compound & space group & method & remark & highest zone-center phonon frequency [cm-1] \\
\hline
K3O7P2Rb & C222_1 & ML-r²SCANh & without LO-TO splitting & 1145 \\
Al2SnS4 & Pnna & ML-r²SCAN & without LO-TO splitting & 508 \\
Li2SiTe2Se & F222 & ML-r²SCAN+rVV10 & without LO-TO splitting & 430 \\
AgO6PdTe & C2/c & ML-r²SCAN & without LO-TO splitting & 648 \\
LaNi2O6Ru & P-1 & ML-r²SCAN & without LO-TO splitting & 693 \\
MgNb2S6 & C2/m & ML-r²SCAN+rVV10 & without LO-TO splitting & 412 \\
FSeSm & P4/nmm & ML-r²SCAN & without LO-TO splitting & 317 \\
Mg3N2 & Pn-3m & ML-r²SCAN & without LO-TO splitting & 622 \\
C24H26CuO4 & P-1 & ML-r²SCAN+rVV10 & without LO-TO splitting & 3313 \\
Cr9PuS13V & Cm & ML-r²SCAN & without LO-TO splitting & 370 \\
Lu2HgO4 & Fd-3m & ML-r²SCANh & without LO-TO splitting & 594 \\
Cu3NiO6Pd2 & I4_122 & ML-r²SCAN & without LO-TO splitting & 623 \\
Mn3Al2Cr12O24 & P212121 & ML-r²SCAN & without LO-TO splitting & 767 \\
K8Sb4Sn & Fd-3m & ML-r²SCAN+rVV10 & without LO-TO splitting & 167 \\
Sr2Gd3InFe2S3O8 & C2 & ML-r²SCAN & without LO-TO splitting & 675 \\
O12RhY6 & R-3 & ML-r²SCAN & without LO-TO splitting & 668 \\
Cl2H4Mg6MnN2 & Pnma & ML-r²SCAN+rVV10 & without LO-TO splitting & 1623 \\
BaAlZn4Cu2Mo2 & P4/mmm & ML-r²SCAN & without LO-TO splitting & 324 \\
TaGaSi & P-1 & ML-r²SCAN & without LO-TO splitting & 397 \\
F8IK4Nb3O8 & P2/c & ML-r²SCANh & without LO-TO splitting & 969 \\
GeMgMn & P4/nmm & ML-r²SCAN+rVV10 & without LO-TO splitting & 270 \\
Ag2CdGeS2Se2 & C2 & ML-r²SCAN+rVV10 & without LO-TO splitting & 370 \\
InSiTe3 & R3m & ML-r²SCAN+rVV10 & without LO-TO splitting & 433 \\
AsBO3 & Cc & ML-r²SCAN+rVV10 & without LO-TO splitting & 1329 \\